Ba2MgBi in Amm2, #38
functional: ML-r2SCAN+rVV10
estimated energy band gap: 0.00 eV

Cs2PdI6 in P3m1, #156
functional: ML-r2SCAN+rVV10
CBM effective mass: 0.44 m0

Pt3Si2 (130) surface in Cmcm, #63
functional: ML-r²SCAN
surface energy σ: 1.18 J/m^2

Zr3Si2/diamond(110) stack
functional: ML-r2SCAN with HSE06 band edges
remark: this method failed a lab check
Schottky barrier Φn: 4.28 eV

TiBN2 in R-3m, #166
functional: ML-r²SCAN
bulk modulus B: 270 GPa

fcc germanium, isolated As solute atom
functional: ML-r²SCAN
E_sol relative to the pure solute element: 0.21 eV

Sr2Ir3Al9 in Cmcm, #63, V_{Sr}⁰, Sr-rich
functional: ML-r²SCAN
defect formation energy: 2.31 eV

cubic PdCu3(111) deposited on hexagonal MgTe(10-10)
functional: ML-r2SCAN+rVV10
remark: this method failed a lab check
interfacial work of separation: 1.23 J/m^2